formula & space group & system & method & result \\
\hline
Ca$_2$ZnO$_3$ & Pnma, no. 62 & (101) surface & ML-r²SCAN & estimated surface electronic gap 2.36 eV \\
BiAl(BO3)2 & R-3 & at 300 K & ML-r²SCAN & 50% thermal conductivity accumulation frequency 73.5 cm⁻¹ \\